ML-r²SCAN+rVV10 shifted to the HSE06 gap gives triclinic CaBeCd3SiTe7 (P-1, #2) an optical absorption coefficient for vertical transitions at a wavelength of 589 nm of 0.3 per μm.